# Approximate values from a learned model for known or invented materials

With ML-r²SCAN, we obtain for TaRh3Ge3 in Ia-3d, No. 230 an E_f of -0.36 eV per atom.
Calculations on CaZnO2 in P2_12_12_1, No. 19 with ML-r²SCAN yield an E_f of -2.34 eV per atom.
Calculations on B4Fe2O9 in P6_322, No. 182 with ML-HSE06 yield an E_f of -2.19 eV per atom.
With ML-r²SCAN+rVV10, we obtain for RbTlY2S4 in P-6m2, No. 187 an E_f of -1.95 eV per atom.